Predictions of a model fitted to DFT for possibly hypothetical materials.

At the ML-r2SCAN+U level, Cu5Ca2O7 in P-1 shows a volume per atom of 11.7 Å^3/atom.